KMgAsO4 (space group Pc), Mg migration by the vacancy mechanism, charge: 3, path: the easiest
functional: ML-HSE06 on a learned potential's paths
E_mig: 1.13 eV

Rh(001) on MgTiO3(10−14) (ilmenite structure)
functional: ML-r²SCAN+rVV10 with HSE06 band edges
φBn: 1.55 eV

amorphous Y0.43Hf0.26Ta0.25La0.06O1.88
functional: ML-r²SCAN+rVV10
remark: a learned potential made the glass
density (d): 7.26 g cm⁻³

BaFe3 (space group R-3m), pair of Fe_Ba and Ba_Fe antisite defects, charge: 0
functional: ML-r²SCAN
formation energy of a pair of neighbouring anti-site defects: 3.71 eV

ZrIrCu2 (space group I4/mmm)
functional: ML-r²SCAN
E_f: -0.43 eV/atom

PbCaS3 (space group Pnma)
functional: ML-r²SCAN+rVV10
hole eff. mass: 0.80 m_0

Na3AsSe4 (space group C2)
functional: ML-r²SCAN
hole eff. mass: 1.46 m_0

orthorhombic AuSn4(001) on top of tetragonal Bi2O2Se(112), fit 2
functional: ML-r²SCAN+rVV10 with HSE06 band edges
remark: this method failed a lab check
φBn: -0.53 eV